silver metavanadate (AgVO3) in Cm, Tm on the Ag site / ML-r2SCAN with HSE06 band edges (remark: further charges may be stable; 4f levels left out) / transition level above valence band (+1/0): 2.3 eV
AgInTeS in Cc, interstitial H atom (Hᵢ) / ML-hybrid DFT (HSE06) (remark: further charges may be stable) / transition level above valence band (+1/0): 1.2 eV
HgRh₂Se₄ in Fd3̄m, Bi dopant on a Se site (Bi(Se)) / ML-r2SCAN with HSE06 band edges (remark: further charges may be stable) / transition level above valence band (+1/0): 0.4 eV
Ba₂ZnN₂ in I4/mmm, Ba antisite on the Zn site (Ba(Zn)) / ML-r2SCAN with HSE06 band edges (remark: further charges may be stable) / transition level above valence band (+1/0): 0.5 eV
AgRhO₂ in R3̄m, Sr dopant on an Ag site (Sr(Ag)) / ML-hybrid DFT (HSE06) (remark: further charges may be stable) / transition level above valence band (+1/0): 2.1 eV
CaBeO₂ in Cmcm, Ca antisite on the Be site (Ca(Be)) / ML-r2SCAN with HSE06 band edges (remark: further charges may be stable) / transition level above valence band (+1/0): 1.1 eV
Tl₄PaS₄ in C2/m, P dopant on a S site (P(S)) / ML-hybrid DFT (HSE06) (remark: further charges may be stable) / transition level above valence band (+1/0): 0.2 eV
K₂HfO₃ in Cmcm, Ta dopant on a Hf site (Ta(Hf)) / ML-hybrid DFT (HSE06) (remark: further charges may be stable) / transition level above valence band (+1/0): 4.4 eV
Gd₅GaS₉ in P1̄, Ag dopant on a Gd site (Ag(Gd)) / ML-DD-RSH-CAM (remark: further charges may be stable) / transition level above valence band (+1/0): 0.6 eV
Mg2GaSbN4 in Pmn21, In on Mg's site / ML-hybrid DFT (HSE06) (remark: further charges may be stable) / transition level above valence band (+1/0): 2.6 eV
MgCd3O4 in P-43m, Al on Mg's site / ML-r2SCAN with HSE06 band edges (remark: further charges may be stable) / transition level above valence band (+1/0): 1.8 eV
ZnAl₂SiN₄ in I4̄2m, Si antisite on the Al site (Si(Al)) / ML-DD-RSH-CAM (remark: further charges may be stable) / transition level above valence band (+1/0): 5.3 eV
Rb₂Te₃ in Pnma, I dopant on a Te site (I(Te)) / ML-r2SCAN+rVV10 with HSE06 band edges (remark: further charges may be stable) / transition level above valence band (+1/0): 0.6 eV
Cu₂CdGeSe₂S₂ in C2, In dopant on a Cd site (In(Cd)) / ML-hybrid DFT (HSE06) (remark: further charges may be stable) / transition level above valence band (+1/0): 1.2 eV
La₂AgS₄ in P2₁/c, interstitial H atom (Hᵢ) / ML-hybrid DFT (HSE06) (remark: further charges may be stable) / transition level above valence band (+1/0): 1.6 eV
SrLaAgSe₂S in Cmcm, Y dopant on a Sr site (Y(Sr)) / ML-DD-RSH-CAM (remark: further charges may be stable) / transition level above valence band (+1/0): 2.6 eV